These calculated values have been blurred a little, so none is exact

Calculations on substitutional In on the Hf sublattice next to an O vacancy in monoclinic HfO2 in P21/c with approximate HSE06 (remark: the host may rearrange around In_Hf(+1)) yield a binding energy evaluated at the host's own trapped hole's level of 0.13 eV. With approximate HSE06, we obtain for Sc at a site normally held by Ga with the Ga vacancy as its nearest neighbour in hexagonal GaN (remark: Sc_Ga–v_Ga can rearrange into a lower defect) a stabilization energy of the pair in Sc_Ga(0) + v_Ga(0) → Sc_Ga–v_Ga(0) of 0.23 eV.